Estimates for ideal, clean interfaces

Compound, Theory, Remark, Work of separation [J/m²]
P63/mmc Dy(0001) on P63/mmc Ta3AlC2(0001), estimated r2SCAN+rVV10, -, 3.59
ruthenium (0001) bonded to barium tungstate (101) (scheelite type), estimated r2SCAN+rVV10, this method failed a lab check: a work of adhesion's change between two substrates, 0.73
Pm-3m Sc3InN(100) on Im-3m Ta(100), estimated r2SCAN+rVV10, -, 2.9
Fm-3m Cu(111) on C2/m Ga4GeO8(20-1), estimated r2SCAN+rVV10, this method failed a lab check: work of separation, 0.71